Surrogate-model predictions

Ag (001) bonded to fluorite-type CaF2 (110) / ML-estimated r2SCAN+rVV10 (remark: this method failed a lab check: a work of adhesion's change between two substrates) / work of separation: 0.52 J/m²
P6/mmm BaAg5(11-21) on P63/mmc Zr(0001) / ML-estimated r2SCAN+rVV10 / work of separation: 2.38 J/m²
Ce (001) bonded to Y-terminated aluminium diboride-type YB2 (11−21) / ML-estimated r2SCAN+rVV10 (remark: this method has passed no lab check, and failed one on pairs that react) / work of separation: 1.91 J/m²
Ir (001) bonded to FeSi-type CoSi (110) / ML-estimated r2SCAN+rVV10 (remark: this method has passed no lab check, and failed one on pairs that react) / work of separation: 4.52 J/m²
P63/mmc Ru(0001) on P63/mmc BaAgP(0001) / ML-estimated r2SCAN+rVV10 (remark: this method failed a lab check: work of separation) / work of separation: 1.05 J/m²
Fm-3m NbC(100) on I41/amd Mo2N(100) / ML-estimated r2SCAN+rVV10 / work of separation: 2.57 J/m²
Cu3NbSe4 (100) [P-43m] covered by Gd2BiO2 (001) [I4/mmm] / ML-estimated r2SCAN+rVV10 (remark: this method failed a lab check: work of separation) / work of separation: 1.79 J/m²
YF3 (010) [Pnma] covered by Ba3SnO (110) [Pm-3m] / ML-estimated r2SCAN+rVV10 (remark: this method failed a lab check: work of separation) / work of separation: 0.37 J/m²
LiPb (10-11) [R-3m] covered by Al (111) [Fm-3m] / ML-estimated r2SCAN+rVV10 / work of separation: 1.08 J/m²
Na2S (110) [Fm-3m] covered by Pt3Si (10-1) [C2/m] / ML-estimated r2SCAN+rVV10 (remark: this method failed a lab check: work of separation) / work of separation: 1.37 J/m²
NbN (100) [Fm-3m] covered by Mo3Ga (100) [Pm-3n] / ML-estimated r2SCAN+rVV10 / work of separation: 3.06 J/m²
Pm-3m PdCu3(110) on Immm RbO(011) / ML-estimated r2SCAN+rVV10 (remark: this method failed a lab check: work of separation) / work of separation: 0.61 J/m²